Q: What does ML-r²SCAN give for B2N4Sr3 (100) (space group Fd-3m, #227)?
A: The VBM depth below vacuum is 2.7 eV.

Q: What does ML-r²SCAN give for Be2GaN5SiSn (101) (space group C222, #21)?
A: The VBM depth below vacuum is 5.7 eV.

Task: estimate the ML-r²SCAN result for InN3Ra3 (011) (space group Pnma, #62).
Answer: VBM depth below vacuum 2.0 eV

Task: estimate the ML-r²SCAN result for wurtz-stannite Cu2FeS4Si (110).
Answer: VBM depth below vacuum 5.2 eV

Task: estimate the ML-r²SCAN+rVV10 result for the (01-1) surface of C24H40N2Si2 (space group P-1).
Answer: VBM depth below vacuum 4.4 eV

Task: estimate the ML-r²SCAN result for monocalcium aluminate (100) (space group Fd-3m, #227).
Answer: VBM depth below vacuum 5.3 eV

Q: What does ML-r²SCAN give for lanthanum orthotellurate (10-1) (space group P21/c, #14)?
A: The VBM depth below vacuum is 6.2 eV.

Task: estimate the ML-r²SCAN+rVV10 result for CaFeMg2N3 (001) (space group P2/c, #13).
Answer: VBM depth below vacuum 3.1 eV

Q: What does ML-r²SCAN give for the (11-2) surface of C6H10N4O6 (space group C2/c)?
A: The VBM depth below vacuum is 6.5 eV.

Q: What does ML-r²SCAN give for As2CaO6 (10-12) (space group P63/mcm, #193)?
A: The VBM depth below vacuum is 7.3 eV.

Q: What does ML-r²SCAN+rVV10 give for the (100) surface of RbKCuP (space group Pbcm)?
A: The VBM depth below vacuum is 1.4 eV.

Q: What does ML-r²SCAN give for AsCaRb (112) (space group P4/nmm, #129)?
A: The VBM depth below vacuum is 2.7 eV.

Q: What does ML-r²SCAN+U give for Co6LaO12Sc (100) (space group Cm, #8)?
A: The VBM depth below vacuum is 4.3 eV.

Q: What does ML-r²SCAN give for the (111) surface of KH (space group Fm-3m)?
A: The VBM depth below vacuum is 3.5 eV.

Q: What does ML-r²SCAN give for Al5Lu9O36Sc10 (100) (space group Amm2, #38)?
A: The VBM depth below vacuum is 5.8 eV.

Task: estimate the ML-r²SCAN+rVV10 result for the (105) surface of HgInGaS4 (space group I-4).
Answer: VBM depth below vacuum 6.3 eV

Q: What does ML-r²SCAN give for Cu3O5Zn2 (021) (space group P2/m, #10)?
A: The VBM depth below vacuum is 5.1 eV.

Task: estimate the ML-r²SCAN+rVV10 result for the (111) surface of Sr4Ta6O19 (space group I23).
Answer: VBM depth below vacuum 6.5 eV

Task: estimate the ML-r²SCAN result for CsCuF6Tl (001) (space group Imma, #74).
Answer: VBM depth below vacuum 6.2 eV

Q: What does ML-r²SCAN give for the (1110) surface of CaHf(AsO4)2 (space group I-4m2)?
A: The VBM depth below vacuum is 7.1 eV.

Task: estimate the ML-r²SCAN+rVV10 result for ordered Ba0.5Ca0.5YF5 (310) (space group Cmc21, #36).
Answer: VBM depth below vacuum 8.4 eV

Task: estimate the ML-r²SCAN result for NbO4P (121) (space group Pnna, #52).
Answer: VBM depth below vacuum 6.0 eV

Task: estimate the ML-r²SCAN result for Al2SeSi (110) (space group I-42d, #122).
Answer: VBM depth below vacuum 5.3 eV

Q: What does ML-r²SCAN+rVV10 give for aluminum niobate (010) (space group C2/m, #12)?
A: The VBM depth below vacuum is 7.1 eV.

Q: What does ML-r²SCAN give for K3O5Re (10-1) (space group P-1, #2)?
A: The VBM depth below vacuum is 4.2 eV.

Task: estimate the ML-r²SCAN result for AgCsSe5 (001) (space group P21/c, #14).
Answer: VBM depth below vacuum 4.2 eV

Task: estimate the ML-r²SCAN result for BPSe4Sr4 (120) (space group Pmn21, #31).
Answer: VBM depth below vacuum 4.0 eV

Q: What does ML-r²SCAN+rVV10 give for the (0001) surface of Tl2LaCr4O12Br (space group R-3)?
A: The VBM depth below vacuum is 6.5 eV.

Task: estimate the ML-r²SCAN result for O4PaY (112) (space group I41/amd, #141).
Answer: VBM depth below vacuum 6.6 eV

Q: What does ML-r²SCAN give for the (101) surface of MgCaGe (space group Pnma)?
A: The VBM depth below vacuum is 2.9 eV.

Q: What does ML-r²SCAN give for the (131) surface of BaCo2S3 (space group Cmcm)?
A: The VBM depth below vacuum is 4.6 eV.

Task: estimate the ML-r²SCAN result for the (20-1) surface of Al4SnO8 (space group C2/m).
Answer: VBM depth below vacuum 8.4 eV